ML-r2SCAN meta-GGA gives NbAl7Ge2O17 [P2/c] a shear modulus of 122 GPa.
ML-r2SCAN meta-GGA predicts that ScRh2Zn [I4/mmm, tetragonal] has a formation energy of -0.8 eV/atom.
ML-HSE06 hybrid DFT predicts that KF·4H2O [P2_1/c, monoclinic] has a predicted band gap of 7.3 eV.
ML-r2SCAN with HSE06's shift predicts that non-crystalline In47As30Sb23 (remark: a learned potential made the glass; this method failed a lab check) has a predicted Tauc gap of 0.4 eV.
ML-r2SCAN+rVV10 gives ordered InAs0.8P0.2 [R3m, rhombohedral] (temperature: 300) a mean lattice thermal conductivity with one isotope of each element at 300 K by the Boltzmann equation in r2SCAN of 27 W/(m K).
ML-r2SCAN meta-GGA gives Ba3CaCo8Si8NiRh3 [Imma] a bulk modulus of 88 GPa.
ML-r2SCAN meta-GGA gives non-crystalline Si44N56 (at.%, 2.445 g/cm3) (remark: a learned potential made the glass) a static dielectric constant of 8.
ML-r2SCAN+U gives NaNiVO4·H2O [Pmn2_1, orthorhombic] (remark: without LO-TO splitting) a highest zone-center phonon frequency of 3598 cm-1.
ML-HSE06 hybrid DFT gives PtC4O2N2H10Cl2 [P-1, triclinic] a predicted band gap of 3.9 eV.
ML-r2SCAN meta-GGA gives the (001) facet of LiCaBiCl6 [P2_1, monoclinic] an ionization energy of 8.0 eV.
ML-r2SCAN+D4 gives Bi4P4O11Se [P-1, triclinic] a static dielectric constant of 18.
ML-r2SCAN+rVV10 predicts that an Ir(001)/BaF2(110) (fluorite structure) stack (remark: this method failed a lab check) has a work of separation of 0.6 J/m².
ML-r2SCAN+rVV10 gives the rhombohedral GeSb2Te4(0001)/orthorhombic Cu3Sn(001) interface (remark: this method failed a lab check) a work of separation of 0.6 J/m².
ML-r2SCAN meta-GGA predicts that non-crystalline (La2O3)0.342(TiO2)0.362(HfO2)0.295 (remark: a learned potential made the glass) has a static dielectric constant of 23.
ML-DD-RSH-CAM gives Ga vacancy in CaGa2As2 [R-3m] (remark: further charges may be stable) a transition level above valence band (0/-1) of 0.0 eV.
ML-HSE06 hybrid DFT predicts that Ge vacancy in MgB2GeN4 [I-42m] (remark: further charges may be stable) has a transition level above valence band (+1/0) of 2.0 eV.
ML-r2SCAN+rVV10 with HSE06 band edges gives a NiAl(110)/AlF3(11−20) (rhombohedral trifluoride structure) stack an electron barrier of 1.9 eV.
ML-r2SCAN+rVV10 with HSE06 band edges gives P63/mmc NiAs(10-11) on Fm-3m MgO(100) (remark: this method failed a lab check) an electron barrier of 3.6 eV.
ML-r2SCAN meta-GGA predicts that Ca9Ti2CuSnN3 [Pm, monoclinic] has a shear modulus of 26 GPa.
ML-HSE06 hybrid DFT gives Sr4Sn2SeSO6 [Cmc2_1, orthorhombic] an electronic permittivity of 4.0.
ML-r2SCAN meta-GGA gives KGd3SbH4O9 [P1, triclinic] a hole mass of 9 m_e.
ML-r2SCAN meta-GGA gives YNbMo4N6 [Immm, orthorhombic] a plasma frequency of 3.6 eV.
ML-DFT (PBEsol) gives Ti2Pd9Sn [P4/mmm] a formation energy of -0.6 eV/atom.
ML-r2SCAN+U+rVV10 predicts that MgMn2I6 [C2/m, monoclinic] has a hole mass of 1.3 m_e.